Estimates for ideal, clean interfaces

At the estimated r²SCAN+rVV10 level, Pmmn Cu₃Sn(100) on Im3̄m Li(110) shows a work of separation of 1.83 J/m².